Surrogate-model predictions

Cmcm La3TaO7(001) on Pm-3m Na3OCl(110) by ML-estimated r2SCAN+rVV10 => work of separation 1.02 J/m2
Pnma TiSi(110) on Imma Zn2SnO4(100) [spinel (110)] by ML-estimated r2SCAN+rVV10 (remark: this method failed a lab check: work of separation) => work of separation 2.03 J/m2
Pm-3m HfIr3(111) on P6/mmm NbB2(11-20) by ML-estimated r2SCAN+rVV10 => work of separation 4.72 J/m2
NaCl (110) with a Cu (001) overlayer by ML-estimated r2SCAN+rVV10 (remark: this method failed a lab check: a work of adhesion's change between two substrates) => work of separation 0.59 J/m2
SrSn2As2 (0001)/Mo3Ga (111) stack by ML-estimated r2SCAN+rVV10 => work of separation 2.13 J/m2
Re (10-11)/ScGe2 (010) stack by ML-estimated r2SCAN+rVV10 => work of separation 4.65 J/m2
Pbcm TlF(100) on R-3c Ga2O3(01-12) by ML-estimated r2SCAN+rVV10 => work of separation 0.53 J/m2
C2/c ZrMo2O8(11-1) on R-3m RbErO2(0001) by ML-estimated r2SCAN+rVV10 => work of separation 0.57 J/m2
Ni3P (110)/InAs (100) stack by ML-estimated r2SCAN+rVV10 (remark: this method failed a lab check: work of separation) => work of separation 1.51 J/m2
Immm Nb3B4(101) on P21/m MoTe2(001) by ML-estimated r2SCAN+rVV10 => work of separation 1.59 J/m2
cubic CdSe (111)A/B (10-11) stack by ML-estimated r2SCAN+rVV10 => work of separation 1.58 J/m2
FeB (210)/Al (110) stack by ML-estimated r2SCAN+rVV10 => work of separation 2.45 J/m2
MoN-terminated MoN (11−20) with an Ag (001) overlayer by ML-estimated r2SCAN+rVV10 (remark: this method has passed no lab check, and failed one on pairs that react) => work of separation 2.24 J/m2
P6/mmm LaZn5(0001) on P63/mmc Dy(0001) by ML-estimated r2SCAN+rVV10 => work of separation 2.74 J/m2
SrPd2 (100)/ZnSiAs2 (100) stack by ML-estimated r2SCAN+rVV10 (remark: this method failed a lab check: work of separation) => work of separation 1.81 J/m2
CaNb2O6 (010)/SrO (100) stack by ML-estimated r2SCAN+rVV10 => work of separation 1.25 J/m2
CuNbO3 (110)/AlInN2 (010) [wurtzite (10-10)] stack by ML-estimated r2SCAN+rVV10 => work of separation 1.5 J/m2
Zn (0001)/PtSn2 (111) stack by ML-estimated r2SCAN+rVV10 => work of separation 1.1 J/m2
PdAs2 (111)/KInTe2 (100) stack by ML-estimated r2SCAN+rVV10 (remark: this method failed a lab check: work of separation) => work of separation 0.89 J/m2
LaCuO3 (01-12)/Sr2B2O5 (001) stack by ML-estimated r2SCAN+rVV10 (remark: this method failed a lab check: work of separation) => work of separation 0.85 J/m2
Pm-3n V3Sb(100) on Pm-3m Ca3SnO(100) by ML-estimated r2SCAN+rVV10 (remark: this method failed a lab check: work of separation) => work of separation 1.6 J/m2
Ca2Nb2O7 (110)/Y3TaO7 (100) stack by ML-estimated r2SCAN+rVV10 => work of separation 2.5 J/m2
Ni (110)/Rh (111) stack by ML-estimated r2SCAN+rVV10 => work of separation 4.2 J/m2
Ta4AlC3 (0001)/V3Ge (100) stack by ML-estimated r2SCAN+rVV10 => work of separation 4.5 J/m2